According to ML-HSE06 hybrid DFT, chromium at the hafnium position in Hf3N4 (space group I-43d) (remark: further charges may be stable) has a (+/0) thermodynamic transition level above the valence band edge of 0.01 eV. At the ML-r2SCAN meta-GGA level, MgRhIrIn (space group Fm-3m) shows a bulk elastic modulus of 173 GPa. According to ML-HSE06 hybrid DFT, K3Cu3Nb2Se8 (space group C2/c) has an estimated E_gap of 2.43 eV. According to ML-r2SCAN meta-GGA, a neutral vacant oxygen site in Ca8V6O19 (space group C2/m) (O-rich chemical potentials) has a defect formation energy of 4.67 eV.